| compound | space group | case | theory | remark | result |
|---|---|---|---|---|---|
| Ti3Se | P42/n | - | ML-r2SCAN | - | Fermi-surface rms average of v_F 1.37 ×10⁵ m/s |
| Mg2CoSn | P63/mmc | - | ML-r2SCAN | - | wavelength of the dip in R(λ) 448 nm |
| Mn2AuSi2 | C2/m | - | ML-r2SCAN | - | Poisson's ratio (μ) 0.283 |
| Y2O2S | I4/mmm | - | ML-r2SCAN shifted to the HSE06 gap with spin–orbit coupling | - | static electronic birefringence 0.121 |
| InB2IO8 | Cmmm | - | ML-r2SCAN shifted to the HSE06 gap | - | theoretical maximum power conversion efficiency of a 0.5 μm thick solar cell from direct absorption 0.5 % |
| GdSc15O24 | Fd-3m | - | ML-r2SCAN and HSE06 | - | frequency of the highest polar LO mode 718 cm-1 |
| BaPt2Zn5 | Immm | - | ML-r2SCAN | - | ratio of absorption cross-section to particle volume for a small sphere suspended in water at wavelengths of 400 to 700 nm 24.0 μm²/μm³ |
| Hf2V10P2C5 | P2/c | - | ML-r2SCAN | - | resistivity × MFP along the best axis 16.0 ×10⁻¹⁶ Ω m² |
| BaMgO2 | R-3m | - | ML-r2SCAN | - | phonon free energy F_ph(200 K) 34.4 meV atom⁻¹ |
| B2 YbIn(110) covered by β-DyH2(111) | - | - | ML-r2SCAN+rVV10 | - | smallest cross-interface atomic separation 2.23 angstrom |
| MoMnPtN | P-3m1 | - | ML-r2SCAN | - | net magnetic moment μ 0.001 Bohr magnetons per atom |
| BaAu2SnGe | I4mm | - | ML-r2SCAN | - | daylight transmittance of a 10 nm film 26.8 % |
| La4Ni3Sb8 | P-4m2 | - | ML-r2SCAN+rVV10 | - | cohesion energy calculated with SO coupling 4.45 eV per atom |
| LiCaNp2O8 | C2/m | neutral Ca vacancy, Ca-rich | ML-r2SCAN | - | change in net magnetisation -0.94 μ_B |
| Li2ZnSiO4 | P21/c | - | ML-r2SCAN | - | predicted smallest same-k valence-to-conduction gap with SOC 4.70 eV |
| amorphous Sb66W20La10Bi4 oxide | - | - | ML-r2SCAN+rVV10 | a learned potential made the glass | mean coordination of the cations 5.34 |